Predictions of a model fitted to DFT for possibly hypothetical materials (not first-principles results):

Q: What does ML-r²SCAN+rVV10 give for Ga5Sb3Te3 [Pmm2]?
A: The average electron effective mass is 0.126 m0.

Task: estimate the ML-r²SCAN+rVV10 result for Cu$_2$Pt$_2$Ba$_3$ [Pbcm].
Answer: shear modulus G 17.9 GPa

Task: estimate the ML-r²SCAN+rVV10 result for Zn2AsP [Cmc21].
Answer: average linear thermal expansion coefficient at 300 K 10.9 ×10⁻⁶ K⁻¹

Q: What does ML-r²SCAN and r²SCAN+rVV10 give for KAlN$_4$H$_8$ [P4/n]?
A: The static dielectric constant is 6.6.

Task: estimate the ML-DFT (r2SCAN) result for Ga$_7$IrSn$_2$ [Immm].
Answer: E$_f$ -0.07 eV atom⁻¹

Task: estimate the ML-HSE06, on the structure from r²SCAN+U result for K$_2$MnO$_6$H$_6$ [P2$_1$/c].
Answer: electronic contribution to the dielectric constant 2.63

Task: estimate the ML-DFT (r2SCAN) result for Mg$_5$YSi(001) surface [P4/nmm].
Answer: electron work function 3.49 eV

Q: What does ML-DFT (r2SCAN) give for ordered Ba$_{0.75}$Ca$_{0.25}$Zn$_2$(0001) surface [R$\bar{3}$m]?
A: The surface energy per unit area is 0.46 J/m2.